According to ML-r2SCAN with HSE06 band edges, the v_Ti defect in TiMnLiO4 (space group P4_322) (remark: further charges may be stable) has an acceptor ionization energy (-1/0) of 1.17 eV. According to ML-r2SCAN+rVV10, a dilute Al solute in Sb (space group R-3m) has a solution energy referenced to the solute's elemental chemical potential of 0.34 eV. According to ML-r2SCAN+rVV10, Td-MoTe2/1L GaSe has a work per unit area to rigidly separate the interface of 0.23 J m⁻². At the ML-HSE06 level, Bi6Ga3In3Tm2As2 (space group Imm2) (remark: 4f levels left out) shows a predicted band gap of 0.00 eV.